Machine-learning estimates, not calculations

Crystal; Functional; Remark; Work of separation [J/m²]
Sr (001)/V-ended V3Si (001); ML-predicted r2SCAN+rVV10; this method has passed no lab check, and failed one on pairs that react; 1.8
MgAu (110) [Pm-3m]/Mg (0001) [P6_3/mmc] stack; ML-predicted r2SCAN+rVV10; -; 1.6
P63/mmc Ru(0001) on P63/mmc Hf3Al3C5(0001); ML-predicted r2SCAN+rVV10; -; 4
W (111) [Im-3m]/ZnTe (111)A [F-43m] stack; ML-predicted r2SCAN+rVV10; this method failed a lab check: work of separation; 2.2
ScNi2 (110) [Fd-3m]/Ru (0001) [P6_3/mmc] stack; ML-predicted r2SCAN+rVV10; -; 4.6
TaN (100) [Fm-3m]/ZnAl2S4 (100) [Fd-3m] stack; ML-predicted r2SCAN+rVV10; this method failed a lab check: work of separation; 1.2
P63/mmc Ru(10-10) on I41/amd NbBO4(100); ML-predicted r2SCAN+rVV10; this method failed a lab check: work of separation; 1.5
Fm-3m Pt(110) on Fm-3m ZrN(100); ML-predicted r2SCAN+rVV10; -; 3.7
Cu2O (110) [Pn-3m]/SrBi2O4 (100) [C2/m] stack; ML-predicted r2SCAN+rVV10; -; 0.9
Pd (001)/Ta-ended ε-TaN-structured TaN (0001); ML-predicted r2SCAN+rVV10; this method has passed no lab check, and failed one on pairs that react; 5.8
Pm-3n Nb3Te(110) on Pm-3n Nb3Pt(110); ML-predicted r2SCAN+rVV10; -; 6.3
Co (0001)/zinc blende-structured BN (110); ML-predicted r2SCAN+rVV10; this method failed its lab check; 2.1
IrO2 (101) [P4_2/mnm]/RuAl (110) [Pm-3m] stack; ML-predicted r2SCAN+rVV10; -; 3.5
Nb (110) [Im-3m]/Ca3GeO (121) [Imma] stack; ML-predicted r2SCAN+rVV10; this method failed a lab check: work of separation; 1.1
P63/mmc Be(0001) on Pnma CaSnO3(100); ML-predicted r2SCAN+rVV10; this method failed a lab check: work of separation; 2.6
Fm-3m Ag(100) on Pm-3m LaSn3(100); ML-predicted r2SCAN+rVV10; -; 1.6
Cu3Au (111) [Pm-3m]/TaBO4 (110) [I4_1/amd] stack; ML-predicted r2SCAN+rVV10; this method failed a lab check: work of separation; 1.1
MgAu (100) [Pm-3m]/Na (111) [Im-3m] stack; ML-predicted r2SCAN+rVV10; -; 1.6
MgPd (110) [Pm-3m]/Mg (10-11) [P6_3/mmc] stack; ML-predicted r2SCAN+rVV10; -; 2
Immm RbO(011) on R-3m KDyS2(10-11); ML-predicted r2SCAN+rVV10; -; 0.5
Pnma GdScO3(100) on Cmc21 Bi2SiO5(100); ML-predicted r2SCAN+rVV10; -; 2.2
IrGe (101) [Pnma]/WC (10-10) [P-6m2] stack; ML-predicted r2SCAN+rVV10; -; 3.5
SrMg (110) [Pm-3m]/Lu2WO6 (001) [P2/c] stack; ML-predicted r2SCAN+rVV10; this method failed a lab check: work of separation; 1.7
SiSe2 (010) [Ibam]/LuNiSb (110) [F-43m] stack; ML-predicted r2SCAN+rVV10; -; 0.8